Estimates, from a fitted model

# ML-estimated thermal conductivity [W/(m K)]; ML-estimated enthalpy of formation from the elements [eV atom⁻¹]; ML-estimated bulk modulus [GPa]
AsMgPSn is 4.7 -0.40 58
AsCsGaK3O10V2 is 1.2 -2.25 42.5
Ta2NiS6 is 8 -0.94 53
Cs9LaTe6 (space group I4/mcm, No. 140) is 0.49 -1.32 13.0
NiTe5Zr is 14 -0.56 35.6
H4Mg2O9V2 is 3.3 -2.11 54
AlNbSn is 7.5 -0.34 121
BaPd4PAs is 14 -0.76 100